Estimated by a model fitted to DFT

Task: estimate the estimated DFT-HSE06 result for the Fe_i–S_O pair in monoclinic hafnium oxide (P2_1/c).
Answer: binding energy (positive if they attract) (Fermi level at the conduction band's bottom) 0.66 eV

Q: What does ML-estimated DFT-HSE06 give for the Zn_Sn–W_Sn pair in rutile tin dioxide?
A: The binding energy (positive if they attract) (W_Sn(+2) + Zn_Sn(0) → W_Sn–Zn_Sn(+2)) is 0.64 eV.

Task: estimate the estimated DFT-r2SCAN result for V_Ti-mediated Cl_Ti diffusion in C54 titanium disilicide (Fddd).
Answer: migration barrier 3.87 eV

Task: estimate the ML-DFT-HSE06 result for the C_i–V_O pair in theta-alumina.
Answer: binding energy (positive if they attract) (Fermi level at mid-gap) 2.32 eV

Task: estimate the surrogate DFT-HSE06 result for the Se_O–B_Hf pair in HZO (Pc) (ordered alloy phase) (remark: shallow levels aren't counted).
Answer: transition level above valence band (+3/+1) 1.81 eV

Task: estimate the estimated DFT-HSE06 result for interstitial Co next to interstitial Fe in diamond cubic Si (Fd-3m).
Answer: binding energy (positive if they attract) (Fermi level at the conduction band's bottom) 0.34 eV

Task: estimate the surrogate DFT-HSE06 result for V_Ga-mediated Ta_Ga diffusion in β-gallium oxide (C2/m) (-1 charge state).
Answer: migration barrier 2.82 eV

Q: What does ML-DFT-HSE06 give for the Se_O–Mg_Zn pair in wurtzite zinc oxide?
A: The binding energy (positive if they attract) (between neutral defects) is -0.21 eV.

Q: What does ML-estimated DFT-HSE06 give for the V_Ga–Sr_Ga pair in wurtzite gallium nitride (P6_3mc)?
A: The binding energy (positive if they attract) (between neutral defects) is 2.37 eV.

Q: What does ML-predicted DFT-HSE06 give for the Sc_W–Al_W pair in 2H-tungsten diselenide (P6_3/mmc)?
A: The binding energy (positive if they attract) (Al_W(0) + Sc_W(0) → Al_W–Sc_W(0)) is 1.01 eV.

Task: estimate the ML-predicted DFT-HSE06 result for the V_Zr–Sc_Zr pair in monoclinic zirconia (P2_1/c) (remark: shallow levels aren't counted).
Answer: transition level above valence band (-3/-5) 2.26 eV

Q: What does surrogate DFT-HSE06 give for the S_Ge–P_Ge pair in diamond-cubic germanium (Fd-3m)?
A: The binding energy (positive if they attract) (Fermi level at mid-gap) is 0.84 eV.

Q: What does estimated DFT-r2SCAN give for As_i migration in 4H-silicon carbide (P6_3mc) (neutral)?
A: The migration barrier is 1.61 eV.

Task: estimate the surrogate DFT-HSE06 result for a vacancy of O next to interstitial Ni in bixbyite In2O3 (Ia-3) (remark: shallow levels aren't counted).
Answer: transition level below conduction band (+4/+2) 1.3 eV

Task: estimate the estimated DFT-HSE06 result for the F_O–Br_O pair in B1 magnesium oxide.
Answer: binding energy (positive if they attract) (Fermi level at the valence band's top) -0.45 eV

Q: What does estimated DFT-HSE06 give for a vanadium interstitial defect next to a substitutional nitrogen dopant in carbon (Fd-3m)?
A: The binding energy (positive if they attract) (Fermi level at the valence band's top) is -1.41 eV.

Q: What does ML-estimated DFT-HSE06 give for the N_i–Sb_Ti pair in rutile titanium dioxide (P4_2/mnm) (remark: shallow levels aren't counted)?
A: The transition level above valence band (0/-1) is 3.07 eV.

Q: What does ML-estimated DFT-HSE06 give for Cd migration by the vacancy mechanism in GaAs (F-43m) (zinc-blende, on Ga's site, paired with a vacancy of Ga, charge -4)?
A: The migration barrier is 2.08 eV.

Q: What does ML-estimated DFT-HSE06 give for S on N's site next to Sn on Al's site in wurtzite AlN (P63mc)?
A: The binding energy (positive if they attract) (S_N(+1) + Sn_Al(+1) → S_N–Sn_Al(+2)) is -0.8 eV.

Task: estimate the ML-estimated DFT-HSE06 result for the Mg_Ga–Cl_P pair in 3C-gallium phosphide.
Answer: binding energy (positive if they attract) (between neutral defects) 2.57 eV

Task: estimate the surrogate DFT-HSE06 result for V_Te-mediated F_Te diffusion in zinc-blende cadmium telluride (F-43m) (+3 charge state).
Answer: migration barrier 1.1 eV

Task: estimate the ML-predicted DFT-HSE06 result for Li on Ga's site next to Sc on Ga's site in InGaZnO4 (P2/m) (an ordered alloy).
Answer: binding energy (positive if they attract) (between neutral defects) 0.15 eV

Q: What does ML-estimated DFT-HSE06 give for the O_S–Al_W pair in tungstenite (tungsten disulfide) (P6_3/mmc) (remark: shallow levels aren't counted)?
A: The transition level below conduction band (-1/-2) is 0.89 eV.

Q: What does ML-estimated DFT-HSE06 give for Ca on Ge's site next to N on O's site in alpha-quartz GeO2 (P3121)?
A: The binding energy (positive if they attract) (Fermi level at mid-gap) is 1.39 eV.

Task: estimate the ML-estimated DFT-HSE06 result for the C_i–P_Si pair in low quartz (silica) (remark: shallow levels aren't counted).
Answer: transition level above valence band (+3/+2) 1 eV

Q: What does ML-predicted DFT-r2SCAN give for Ni_i migration in zinc-blende aluminum arsenide (F-43m) (+2 charge state)?
A: The migration barrier is 0.71 eV.

Task: estimate the ML-predicted DFT-HSE06 result for Ta_i migration in zinc-blende boron arsenide (F-43m) (-1 charge state).
Answer: migration barrier 2.59 eV

Task: estimate the ML-estimated DFT-HSE06 result for Pd_i migration in tetragonal tin monoxide (P4/nmm) (+3 charge state).
Answer: migration barrier 1.01 eV

Task: estimate the ML-predicted DFT-HSE06 result for the Y_Si–Ti_Si pair in β-silicon nitride (P6_3/m).
Answer: binding energy (positive if they attract) (Ti_Si(-1) + Y_Si(-1) → Ti_Si–Y_Si(-2)) -0.53 eV

Q: What does ML-predicted DFT-HSE06 give for Sn on Ga's site next to a vacancy of Ga in zinc-blende GaSb (F-43m)?
A: The binding energy (positive if they attract) (Sn_Ga(+1) + v_Ga(-2) → Sn_Ga–v_Ga(-1)) is 0.55 eV.